ML-r²SCAN gives ScAuP<sub>2</sub> (Fmm2) a formation energy per atom of -0.72 eV per atom.
ML-r2SCAN+rVV10 gives Sn<sub>4</sub>WSe<sub>3</sub>O<sub>2</sub> (Cmcm) a formation energy per atom of -0.74 eV per atom.
ML-r²SCAN predicts that CeCrTi<sub>2</sub>O<sub>2</sub>S<sub>2</sub> (P4mm) has a formation energy per atom of -2.23 eV per atom.
ML-r2SCAN+U gives Ni<sub>16</sub>Ge<sub>7</sub>PoO<sub>32</sub> (R3m) a formation energy per atom of -1.49 eV per atom.
ML-r²SCAN gives LaMg<sub>12</sub> (I4/mmm) a formation energy per atom of -0.07 eV per atom.
ML-r2SCAN+rVV10 gives CaIn<sub>2</sub>N<sub>2</sub> (R-3m) a formation energy per atom of -0.59 eV per atom.
ML-r²SCAN predicts that Y8Ag11BiAu18 (P-6m2) has a formation energy per atom of -0.53 eV per atom.
ML-PBEsol gives Sc<sub>4</sub>CrGe<sub>3</sub> (P-31m) a formation energy per atom of -0.65 eV per atom.